* Mg(NH2)2 [I41/amd]: ML-r²SCAN E(VB) − E(VB−1) 0.005 eV
* O3SnZn [R-3]: ML-r²SCAN E(VB) − E(VB−1) 0.005 eV
* CLi5N5S [Fdd2]: ML-r²SCAN+rVV10 E(VB) − E(VB−1) 0.002 eV
* La3O14Sb3Sr2 [R-3m]: ML-r²SCAN E(VB) − E(VB−1) 0.006 eV
* AuBaDySeTe2 [Cmcm]: ML-r²SCAN+rVV10 E(VB) − E(VB−1) 0.075 eV
* GaIn2O7Ta [Imma]: ML-r²SCAN E(VB) − E(VB−1) 0.030 eV
* Au2BaHgS3Se3Sn [P-1]: ML-r²SCAN+rVV10 E(VB) − E(VB−1) 0.258 eV
* BrH3O [P6_3/mmc]: ML-r²SCAN+rVV10 E(VB) − E(VB−1) 0.006 eV
* Ta2Te2O11 [Imm2]: ML-r²SCAN E(VB) − E(VB−1) 0.047 eV
* Ac2C4Cl5N3 [I4/mmm]: ML-r²SCAN+rVV10 E(VB) − E(VB−1) 0.000 eV
* C6H12N2O7Zn [P2_1/c]: ML-r²SCAN+rVV10 E(VB) − E(VB−1) 0.001 eV
* C6H16Cl2N2Pd [Cc]: ML-r²SCAN+rVV10 E(VB) − E(VB−1) 0.002 eV
* BeS3Zr [Pnma]: ML-r²SCAN E(VB) − E(VB−1) 0.001 eV
* Ba6Nb2O11 [P1]: ML-r²SCAN E(VB) − E(VB−1) 0.002 eV
* Sr2Li13H9O3F6 [P1]: ML-r²SCAN+rVV10 E(VB) − E(VB−1) 0.095 eV
* LiRhS4Si [Imma]: ML-r²SCAN E(VB) − E(VB−1) 0.011 eV